Rough figures, taken from calculations and perturbed at random

Formula & Space group & Case & Functional & Remark & Result \\
\hline
polar orthorhombic HfO2 & - & Ti interstitial carrying total charge +2, unpaired electrons: 2 & approximate r2SCAN & r2SCAN's barrier changed by +0.40 eV from the smaller supercell to the larger, so it may not be converged in the cell's size; If the spin changes on the way, to 0 unpaired electrons, the barrier in r2SCAN could be as low as 2.57 eV & activation energy for migration (along [0 0 1]) 2.24 eV \\
wurtzite GaN & - & complex of O substituting for N and a vacancy on the Ga sublattice at nearest-neighbour separation & approximate HSE06 & - & transition level above valence band (0/-1) 1.3 eV \\
wurtzite AlN & P63mc & gallium substituting for aluminum paired with substitutional magnesium on the aluminum sublattice & approximate HSE06 & - & binding energy of the complex formed via Ga_Al(0) + Mg_Al(0) → Ga_Al–Mg_Al(0) -0.13 eV \\
4H-SiC & P63mc & Al on Si's site next to a vacancy of C & approximate HSE06 & - & transition level above valence band (-1/-2) 3 eV \\
monoclinic ZrO2 & - & complex of an empty O lattice site and the Ta_Zr substitutional defect at nearest-neighbour separation & approximate HSE06 & - & +2/+1 transition level relative to the CBM (downward) 1.67 eV \\
sapphire (Al2O3) & - & Ti in place of one Al atom paired with an Y atom occupying an Al site & approximate HSE06 & - & transition level below conduction band (+2/+1) 7.9 eV \\
Ga2O3 & C2/m & Cu migration by the interstitial mechanism, β-phase, charge +1 & approximate HSE06 & - & migration barrier (along [0 1 0]) 0.12 eV \\
BN & - & -1 state of interstitial Sb, hexagonal & approximate HSE06 & The lowest form's or the saddle's largest moves, in the smaller cell and then in HSE06, add up to over 0.8 Å, so HSE06's value is less sure & long-range migration barrier (within the (0 0 1) plane) 0.03 eV \\
diamond cubic Si & Fd-3m & Ag in place of one Si atom & approximate HSE06 & - & E(+1/0) − E_VBM -0.32 eV \\
α-quartz SiO2 & - & C on O's site next to interstitial Na & approximate HSE06 & - & binding energy (attraction positive) for C_O(-1) + Na_i(+1) → C_O–Na_i(0) 1.64 eV \\
TiO2 & I41/amd & Ga on the Ti site paired with a Ti vacancy [-5], anatase & approximate r2SCAN & The guest and the vacancy have formal charges of one sign, so they may repel, and be kept together only by the definition & diffusion barrier (along [0 1 0]) 1.78 eV \\
HfZrO4 & Pc & La on Hf's site next to Y on Zr's site, an ordered alloy & approximate HSE06 & the host may rearrange around La_Hf–Y_Zr(+2); the host may rearrange around La_Hf–Y_Zr(+1) & energy of the +2/+1 transition above the valence band top 0.76 eV \\